Predictions of a model fitted to DFT for real and hypothetical materials (not simulated directly):

With ML-r2SCAN with HSE06 band edges, we obtain for V3Pt in contact with Si(110), with segregated N (remark: this method failed a lab check) an electron barrier of 0.53 eV. With ML-r2SCAN with HSE06 band edges, we obtain for VGe2 in contact with BeTe(001) (remark: this method failed a lab check) an electron barrier of 1.82 eV. With ML-r2SCAN with HSE06 band edges, we obtain for ZrOs in contact with AlGaSb2(001) (remark: this method failed a lab check) an electron barrier of 0.44 eV. With ML-r2SCAN with HSE06 band edges, we obtain for VGe2 in contact with 4H-SiC(000-1) (remark: this method failed a lab check) an electron barrier of 1.85 eV. Calculations on Rh2Sn in contact with SiGe(100) with ML-r2SCAN with HSE06 band edges (remark: this method failed a lab check) yield an electron barrier of 0.78 eV. With ML-r2SCAN with HSE06 band edges, we obtain for ErGa2 in contact with GaP(110) (remark: this method failed a lab check; 4f levels left out) an electron barrier of 1.13 eV. Calculations on CaPb3 on N-terminated diamond(001) with ML-r2SCAN with HSE06 band edges (remark: this method failed a lab check) yield an electron barrier of 3.42 eV. Calculations on VZn3 in contact with Si(110) with ML-r2SCAN with HSE06 band edges (remark: this method failed a lab check) yield an electron barrier of 0.47 eV. With ML-r2SCAN with HSE06 band edges, we obtain for Ti2AlC on CdTe(001) (remark: this method failed a lab check) an electron barrier of 0.32 eV. With ML-r2SCAN with HSE06 band edges, we obtain for ScRu in contact with GaN(000-1) (remark: this method failed a lab check) an electron barrier of 0.73 eV. Calculations on Nb4N5 on diamond(001) with ML-r2SCAN with HSE06 band edges (remark: this method failed a lab check) yield an electron barrier of 4.26 eV. Calculations on ScB12 in contact with Si(110) with ML-r2SCAN with HSE06 band edges (remark: this method failed a lab check) yield an electron barrier of 0.45 eV. With ML-r2SCAN with HSE06 band edges, we obtain for NbNi3 in contact with InGaP2(001) (remark: this method failed a lab check) an electron barrier of 0.83 eV. Calculations on TiB2 in contact with 3C-SiC(110) with ML-r2SCAN with HSE06 band edges (remark: this method failed a lab check) yield an electron barrier of 0.57 eV. With ML-r2SCAN with HSE06 band edges, we obtain for BePd in contact with GaSb(100) (remark: this method failed a lab check) an electron barrier of 0.37 eV. Calculations on YSi in contact with Ge(111) with ML-r2SCAN with HSE06 band edges (remark: this method failed a lab check) yield an electron barrier of 0.47 eV. With ML-r2SCAN with HSE06 band edges, we obtain for HfSn in contact with c-BN(110) (remark: this method failed a lab check) an electron barrier of 3.07 eV. With ML-r2SCAN with HSE06 band edges, we obtain for Ni3Sb on GaAs(001) (remark: this method failed a lab check) an electron barrier of 0.68 eV. With ML-r2SCAN with HSE06 band edges, we obtain for V2C in contact with In2AsP(110) (remark: this method failed a lab check) an electron barrier of -0.14 eV. Calculations on YCu2 in contact with GaAs(100) with ML-r2SCAN with HSE06 band edges (remark: this method failed a lab check) yield an electron barrier of 0.29 eV. Calculations on CrB in contact with CdSe(0001) with ML-r2SCAN with HSE06 band edges (remark: this method failed a lab check) yield an electron barrier of -0.44 eV. With ML-r2SCAN with HSE06 band edges, we obtain for OsB2 on Si(001) (remark: this method failed a lab check) an electron barrier of 0.55 eV. Calculations on Ta2Co on Si(111), with segregated Pd with ML-r2SCAN with HSE06 band edges (remark: this method failed a lab check) yield an electron barrier of 0.58 eV. With ML-r2SCAN with HSE06 band edges, we obtain for Hf2Au in contact with Si(110), with segregated N (remark: this method failed a lab check) an electron barrier of 0.37 eV. With ML-r2SCAN with HSE06 band edges, we obtain for ScRe2 on Ge(001) (remark: this method failed a lab check) an electron barrier of 0.37 eV. With ML-r2SCAN with HSE06 band edges, we obtain for LaC2 in contact with 4H-SiC(000-1) (remark: this method failed a lab check) an electron barrier of 2.17 eV. With ML-r2SCAN with HSE06 band edges, we obtain for CrB in contact with diamond(111) (remark: this method failed a lab check) an electron barrier of 4.31 eV. Calculations on Zr3In on 3C-SiC(110) with ML-r2SCAN with HSE06 band edges (remark: this method failed a lab check) yield an electron barrier of 0.43 eV. Calculations on Y3Au2 on diamond(110) with ML-r2SCAN with HSE06 band edges (remark: this method failed a lab check) yield an electron barrier of 4.23 eV. Calculations on AuGa in contact with Si(100), with segregated P with ML-r2SCAN with HSE06 band edges (remark: this method failed a lab check) yield an electron barrier of 0.47 eV. Calculations on LaZn4 in contact with Si(111) with ML-r2SCAN with HSE06 band edges (remark: this method failed a lab check) yield an electron barrier of 0.41 eV. Calculations on TaNi2Ga in contact with 3C-SiC(110) with ML-r2SCAN with HSE06 band edges (remark: this method failed a lab check) yield an electron barrier of 0.64 eV.